Estimates, from a fitted model

Columns: ML-estimated thermal conductivity [W/(m K)]; ML-estimated bulk modulus [GPa]; ML-estimated tensile modulus [GPa]
Zr0.68Ti0.32CoSb (F-43m), 12.2 130 198
S0.9Se0.1, 1.69 10 16.7
PbI4 (lead(IV) iodide), 0.454 11 14.6
Cs0.2K0.8EuF3, 1.72 42 53
K2Sr4Si8O21, 1.82 70 98
Cs2RbI3, 0.79 12 16.5
Zn0.87Fe0.13S, 4.04 73 83
Dy3Al5O12, 9.2 190 275
RuO0.2S1.8, 12.4 190 301
NaTbCr4O11, 2.41 68 86
Ba2Si7O16, 2.66 120 164
FeSbSe2O, 1.71 36 47.8
AgBiTeO, 0.61 67 54
KTlBr2, 0.59 15 19.3
HfS1.86Se0.14, 4.67 40 66
Ho3InNiS7, 1.27 71 87
Zr0.73Ti0.27CoSb, 11.8 130 198
AlOI (aluminum oxyiodide), 4.02 29 45.5
Ca5Ga2Sb6, 1.38 44 62
Er0.9C0.1MnO3, 2.75 170 175
Na2ZrTeO6, 3.73 140 211
ZnSnP1.6As0.4, 3.64 69 97
MoTe1.15Se0.85, 14.2 44 75
Sc3FeAs4, 3.77 90 124
ZrCl2.12Br0.75, 3.20 17 27.0
Cd2Sn, 37.8 46 43.3
NdAsS2O, 1.73 60 72
Cr2GaSb5, 3.60 69 96
TiSeO, 4.20 51 77
MgAl2GeSe6, 1.28 38 48.9
MnOs2, 31.3 290 426
CuCr0.73Sn1.27S4 (Fd-3m), 1.24 76 84